Compound	Symmetry	Theory	Remark	Result
Ti3HfO8(0001) slab	R-3m, #166	ML-DFT-r2SCAN	-	ionisation energy 8.37 eV
a-La0.42Ge0.31Al0.27O1.655	-	ML-r²SCAN+rVV10	a learned potential made the glass	formation energy -3.01 eV atom⁻¹
FeNi6Ga	P4/mmm, #123	ML-DFT-r2SCAN	-	predicted band gap 0.00 eV
a-SiO2 covered by Ni3Sc	-	ML-DFT-r2SCAN	a learned potential made the glass; this method failed a lab check	EWF 3.88 eV
a-HfSiO4 covered by HfZr	-	ML-DFT-r2SCAN	a learned potential made the glass	rigid work of separation 2.95 J/m^2
antimony(0001)–lithium tantalate (10−10) (lithium niobate structure) interface	-	ML-r²SCAN+rVV10 with HSE06 band edges	-	barrier height Φ_Bn 1.78 eV
interface of NaxAg1−xTaO3 (x = 0.5) with Ca0.5Pb0.5Hf0.25Ge0.75O3 on NaTaO3(001)	-	an ML model of a dielectric-dependent hybrid+SOC	this method failed a lab check	electron barrier from the first layer into the second layer 0.63 eV
TiAsH7	Pnnm, #58	ML-r²SCAN+U+rVV10	-	formation energy -0.15 eV atom⁻¹